1. cubic CaS(100) with a cubic Li(110) overlayer: ML-r²SCAN+rVV10 with HSE06 band edges (remark: this method failed a lab check) electron barrier height 0.24 eV